Machine-learning estimates, not calculations

Within ML-HSE06, a defect pair of substitutional titanium on the zinc site and substitutional fluorine on the sulfur site in zinc blende ZnS (F-43m, No. 216) is found to have a binding energy E$_{b}$ (positive means attraction) for (F$_{S}$-Ti$_{Zn}$)$^{2+}$ formed from F$_{S}^{1+}$ + Ti$_{Zn}^{1+}$ of -0.13 eV.
A defect pair of substitutional tantalum on the hafnium site and substitutional scandium on the hafnium site in baddeleyite-type HfO$_{2}$ was studied in ML-predicted HSE06, where its binding energy E$_{b}$ (positive means attraction) for neutral pair from neutral constituents equals 4.29 eV.
A defect pair of substitutional zinc on the hafnium site and substitutional gallium on the zirconium site in ZrHfO$_{4}$ (Pc, No. 7) (modeled as an ordered alloy) was studied in estimated HSE06, where its binding energy E$_{b}$ (positive means attraction) for (Ga$_{Zr}$-Zn$_{Hf}$)$^{3-}$ formed from Ga$_{Zr}^{1-}$ + Zn$_{Hf}^{2-}$ equals -0.05 eV.
Within ML-HSE06, a defect pair of substitutional tin on the gallium site and substitutional phosphorus on the gallium site in GaN is found to have a binding energy E$_{b}$ (positive means attraction) for (P$_{Ga}$-Sn$_{Ga}$)$^{3+}$ formed from P$_{Ga}^{2+}$ + Sn$_{Ga}^{1+}$ of -0.89 eV.